Properties predicted by machine learning for possibly hypothetical materials (not calculations)

With an ML model of the study of a defect (r2SCAN, against HSE06's band edges), we obtain for Au substituting for Zn (AuZn) in ordered Mg0.125Zn0.875O (#156) (remark: further charges may be stable) a defect's formation energy in mid-gap, under the growth that favours it of 2.78 eV. With ML-r2SCAN+rVV10 with HSE06 band edges, we obtain for Ge on As's site in RbSr12InAsP9 (P1) (in the growth that favours it most) (remark: further charges may be stable) a formation energy with Fermi level in mid gap of 0.76 eV. Calculations on a native S interstitial (S_i) in BeLuKS3 (#63) (in the growth regime where the defect forms most readily) with ML-r2SCAN+rVV10 with HSE06 band edges (remark: further charges may be stable) yield a formation energy with Fermi level in mid gap of 1.22 eV. With ML-r2SCAN+rVV10 with HSE06 band edges, we obtain for an As-site vacancy (VAs) in Al2GaAs3 (#119) (in the growth regime where the defect forms most readily) (remark: further charges may be stable) a formation energy with Fermi level in mid gap of 3.09 eV. Calculations on Ga substituting for Si (GaSi) in Mg2Si (#41) (in the growth regime where the defect forms most readily) with ML-r2SCAN with HSE06 band edges (remark: further charges may be stable) yield a formation energy with Fermi level in mid gap of 0.36 eV. With ML-r2SCAN with HSE06 band edges, we obtain for H in an interstitial position (H_i) in Zn2Ge2AsP3 (#5) (in the growth regime where the defect forms most readily) (remark: further charges may be stable) a formation energy with Fermi level in mid gap of 1.82 eV. With ML-r2SCAN with HSE06 band edges, we obtain for antisite I on the As sublattice (IAs) in Sr2RbAsI2 (#166) (in the growth regime where the defect forms most readily) (remark: further charges may be stable) a formation energy with Fermi level in mid gap of 0.14 eV. Calculations on H in an interstitial position (H_i) in Sc2SrS4 (#62) (in the growth regime where the defect forms most readily) with ML-r2SCAN with HSE06 band edges (remark: further charges may be stable) yield a formation energy with Fermi level in mid gap of 1.40 eV.